Task: estimate the ML-r2SCAN result for the (210) facet of cubic InAl3P4 (P-43m) (from the bulk band edges).
Answer: ionisation energy 5.6 eV

Q: What does an ML model of a learned potential give for amorphous SiAsSbSe (atomic ratio Si:As:Sb:Se = 19:14:20:47)?
A: The ρ_mass is 4.1 g/cm^3.

Q: What does ML-r2SCAN give for rhombohedral Fe3Si5 (R3)?
A: The plasma frequency ω_p is 0.8 eV.

Q: What does ML-HSE06 give for monoclinic Al2V3Fe3NiP6O30 (P21/c)?
A: The predicted band gap is 2.4 eV.

Task: estimate the ML-HSE06 + spin-orbit coupling result for the interface of InAlN (In fraction 0.1875) with AlGaN (Al fraction 0.125) on Al0.5625Ga0.4375N(0001) (remark: this method failed a lab check).
Answer: ΔE_c (second layer relative to the first layer) -0.1 eV

Q: What does an ML model of a dielectric-dependent hybrid + spin-orbit coupling give for the interface of Ba0.5Sr0.5TiO3 with NaSbO3 on KNbO3(001) (remark: this method failed a lab check)?
A: The ΔE_v (first layer relative to the second layer) is 0.9 eV.

Task: estimate the ML-HSE06 result for a Cu-on-vanadium substitution (Cu_V) in monoclinic V2O3(SeO4)2 (C2/c) (remark: further charges may be stable).
Answer: (0/1-) charge transition level above the VBM 2.1 eV

Task: estimate the ML model of the study of adsorption in HSE06 (starting from r2SCAN+rVV10's structures) result for the (0001) facet of trigonal Sr10Sn7 (P-31m).
Answer: HSE06 ΔE_ads(H) -0.4 eV

Task: estimate the ML-HSE06 result for monoclinic Ga4Ge6Te3Se15 (Pc).
Answer: predicted band gap 1.9 eV

Q: What does ML-r2SCAN give for Mn8AlCu4Pd9Rh2 (Pmmm)?
A: The B_0 is 155 GPa.

Q: What does ML-r2SCAN+rVV10 give for ZrSe3 monolayer supported on Sb(01-12)?
A: The work of adhesion W_adh for rigid separation is 0.5 J/m2.

Q: What does ML-r2SCAN+rVV10 with HSE06 band edges give for tetragonal MoSi2(110)/orthorhombic OsSb2(010) (remark: this method failed a lab check)?
A: The n-type SBH is 0.1 eV.

Task: estimate the ML-r2SCAN+rVV10 result for amorphous Sn21.7W6.9In2.8O68.5 (remark: a learned potential made the glass).
Answer: mass density ρ_m 6.6 g/cm^3

Q: What does ML-r2SCAN give for InAlP2(001) with a TaPd3 overlayer?
A: The γ_int is 0.5 J/m2.

Q: What does ML-HSE06 give for tetragonal MgCdSi2As4 (I-4)?
A: The formation energy from the elements is -0.3 eV per atom.

Q: What does ML-r2SCAN give for HfMo3O6 (P63/mcm)?
A: The plasma frequency ω_p is 2.2 eV.

Q: What does ML-r2SCAN+rVV10 give for the (001) facet of triclinic Li2Ti2V4Bi4O21 (P-1)?
A: The ionisation energy is 6.9 eV.

Task: estimate the ML-r2SCAN result for the (10-1) facet of monoclinic HfTiNb2C4 (P2/m).
Answer: WF 3.6 eV

Q: What does ML-HSE06 give for orthorhombic ScClF6 (Cmcm)?
A: The predicted band gap is 5.3 eV.

Q: What does ML-r2SCAN give for monoclinic Ir8Fe2Al (C2/m)?
A: The electron-phonon resistivity at 300 K is 70 μΩ-cm.

Q: What does ML-r2SCAN+rVV10 give for orthorhombic Fe3Ag2As2 (Pmmn)?
A: The predicted band gap is 0.0 eV.

Q: What does ML-r2SCAN with HSE06's shift give for amorphous AsTeSe (atomic ratio As:Te:Se = 5:72:23) (remark: a learned potential made the glass; this method failed a lab check)?
A: The predicted Tauc optical gap is 0.6 eV.

Task: estimate the ML-r2SCAN+rVV10 result for the cubic ZnRh2O4(110)/tetragonal Ba2ZnN2(110) interface (remark: this method failed a lab check).
Answer: ideal work of separation (W_sep) 2.2 J/m2

Task: estimate the ML-r2SCAN result for trigonal Mg4MnS5 (P3m1).
Answer: B_0 60 GPa